tetragonal Cu3Co3In2(1 1 2) [No. 115]
functional: ML-r2SCAN+rVV10
surface energy: 1.60 J/m2

ZnMn3O(PO4)3 [P21/m]
functional: ML-r2SCAN+U+rVV10
bulk modulus: 91 GPa

monoclinic Hf2Pd3Cu2 [No. 12]
functional: ML-r2SCAN meta-GGA
formation energy: -0.54 eV/atom

amorphous Sb0.14Te0.02Se0.84
functional: ML-r2SCAN with HSE06's shift
remark: a learned potential made the glass; this method failed a lab check
estimated Tauc gap: 1.21 eV